Within ML-DFT (r2SCAN), InAg₃La₄ (R-3m) is found to have an absorption cross section per unit volume of a small sphere in water from 400 to 700 nm of 23.4 μm²/μm³.
La₃Te (Cmcm) was studied in ML-r2SCAN+rVV10, where its absorption cross section per unit volume of a small sphere in water from 400 to 700 nm equals 25.1 μm²/μm³.
Within ML-DFT (r2SCAN), Zn₂Mg (C2/m) is found to have an absorption cross section per unit volume of a small sphere in water from 400 to 700 nm of 6.42 μm²/μm³.
V₁₁ZnTi₄ (Fddd) was studied in ML-DFT (r2SCAN), where its absorption cross section per unit volume of a small sphere in water from 400 to 700 nm equals 11.7 μm²/μm³.